ML estimates

crystal, symmetry, system, method, result
CoCr3O9, Cc, -, ML-r²SCAN+U, magnetic transition temperature from mean-field theory (MFT) 76 K
MgIBr, Cmmm, -, ML-r²SCAN+rVV10 shifted to the HSE06 gap, refractive index in the long-wavelength limit 1.96
YCuSb3, Cmcm, -, ML-r2SCAN, P-wave velocity VP 3.89 km/s
Y3Cu2Mg9, Immm, -, ML-r2SCAN, dip position in the reflection spectrum 460 nm
RbSrPO4, P2_1/m, -, ML-r2SCAN, mdh* 10.5 m_e
Ba3RaGa4BiO12, Pmn2_1, evaluated at temperature T = 300 K, ML-r2SCAN, Γ_4ph as a percentage of Γ_total for heat-carrying phonons 12.4
RbIn5Se7, Pnc2, -, ML-HSE06, estimated lowest direct bandgap 1.79 eV
Mg4SiN4, P-1, -, ML-r2SCAN, electron density-of-states effective mass 0.32 m_e